Estimated by a model fitted to DFT

Formula & Symmetry & Case & Functional & Remark & Result \\
\hline
α-Ge & - & Te atom occupying a Ge site paired with a N atom at an interstitial site & ML-HSE06 & - & binding energy at E_F = mid-gap 0.92 eV \\
rutile GeO2 & - & Be at a Ge site next to a C atom at an interstitial site & estimated HSE06 & shallow levels aren't counted & ε(0/-1) referenced to the valence band edge 3.54 eV \\
crystalline InGaZnO4, with Ga and Zn ordered in rows & - & one Sr atom in place of a host In atom and the Be_Zn substitutional defect side by side & ML-estimated HSE06 & - & energy released by the reaction Be_Zn(+1) + Sr_In(0) → Be_Zn–Sr_In(+1) 0.55 eV \\
diamond (C) & - & one As atom in place of a host C atom in the first coordination shell of an extra N atom between lattice sites & ML-estimated HSE06 & shallow levels aren't counted & +1/0 level, VBM-referenced 1.79 eV \\
zinc-blende GaAs & - & extra, interstitial Ni atom beside an extra, interstitial Li atom & ML-estimated HSE06 & - & binding energy (positive if they attract) (between neutral defects) 0.14 eV \\
Hf0.5Zr0.5O2 in hafnia's polar orthorhombic form, with Hf and Zr in alternate (001) planes & - & one Y atom in place of a host Zr atom and one Cu atom in an interstitial position side by side & ML-estimated HSE06 & - & pair binding energy at total charge +1 0.43 eV \\
alpha-quartz SiO2 & P3221 & complex of an extra Na atom between lattice sites and K at an interstitial site at nearest-neighbour separation & ML-predicted HSE06 & shallow levels aren't counted & thermodynamic +2/0 level above the valence band 5.13 eV \\
SrTiO3 & - & F_i in the -1 charge state, tetragonal & ML-predicted r2SCAN & - & hopping barrier for long-range diffusion 0.92 eV \\
HfO2 & - & Co(i)^+3, monoclinic & ML-predicted r2SCAN & - & rate-limiting migration barrier 3.46 eV \\
zinc-blende SiGe & - & nearest-neighbour configuration of the Si monovacancy and Ag on the Si sublattice, an ordered alloy & estimated HSE06 & shallow levels aren't counted & ε(+1/0) above the valence band maximum 0.1 eV \\
h-BN & P63/mmc & F on N's site next to interstitial Cu & surrogate HSE06 & shallow levels aren't counted & ε(+1/0) − E_V 3.37 eV \\
2H-MoS2 & P63/mmc & interstitial Co atom next to the Li_i defect & ML-estimated HSE06 & - & energy gain upon Co_i(0) + Li_i(+1) + e⁻ → Co_i–Li_i(0) 0.07 eV \\
wurtzite ZnO & - & nearest-neighbour pair of the Ti_Zn substitutional defect and a single Mg atom replacing Zn & ML-HSE06 & shallow levels aren't counted & (+2/+1) level measured from the valence band maximum 2.31 eV \\
zinc-blende ZnSe & - & C(i) carrying total charge -2 & ML-estimated r2SCAN & - & migration energy 1.01 eV \\
CaF2 & Fm-3m & carbon replacing a fluorine atom paired with an oxygen interstitial & ML-HSE06 & - & reaction energy gain for C_F(+5) + O_i(0) → C_F–O_i(+5) 1.86 eV \\
zinc-blende GaP & F-43m & C at a site normally held by P with W on the Ga sublattice as its nearest neighbour & surrogate HSE06 & shallow levels aren't counted & (0/-1) level measured from the valence band maximum 1.91 eV \\